Surrogate-model predictions

At the ML-r2SCAN+rVV10 level, a WN(10-10)/Ti3AlC2(0001) stack shows an interfacial work of separation of 4.6 J m-2.
At the ML-r2SCAN+rVV10 level, a NaErS2(10-14)/NdS2(010) stack shows an interfacial work of separation of 0.7 J m-2.
According to ML-r2SCAN+rVV10, R-3m MoB2(10-11) on Fm-3m Pt(111) has an interfacial work of separation of 4.7 J m-2.
At the ML-r2SCAN+rVV10 level, a body-centered cubic W(110)/YNbO4(010) stack (remark: this method failed a lab check: work of separation) shows an interfacial work of separation of 1.4 J m-2.
According to ML-r2SCAN+rVV10, Fd-3m ZrW2(100) on P4/nmm SnO(001) (remark: this method failed a lab check: work of separation) has an interfacial work of separation of 1.7 J m-2.
At the ML-r2SCAN+rVV10 level, La(111)/Ti-terminated Ti3SiC2(0001) (remark: this method has passed no lab check, and failed one on pairs that react) shows an interfacial work of separation of 2.6 J m-2.
At the ML-r2SCAN+rVV10 level, a Ta2Se(001)/AuBr(001) stack (remark: this method failed a lab check: work of separation) shows an interfacial work of separation of 0.3 J m-2.
According to ML-r2SCAN+rVV10, a MgCu2(111)/GdSb(100) stack has an interfacial work of separation of 1.9 J m-2.
According to ML-r2SCAN+rVV10, a Sr3Sn2O7(100)/CuSbS2(001) stack has an interfacial work of separation of 0.6 J m-2.
At the ML-r2SCAN+rVV10 level, a LaSb(100)/TaP(001) stack shows an interfacial work of separation of 2.9 J m-2.
At the ML-r2SCAN+rVV10 level, Im-3m Ir3Ge7(110) on P63/mmc C(0001) shows an interfacial work of separation of 0.4 J m-2.
At the ML-r2SCAN+rVV10 level, a NiSi2(110)/TiS3(10-1) stack (remark: this method failed a lab check: work of separation) shows an interfacial work of separation of 1 J m-2.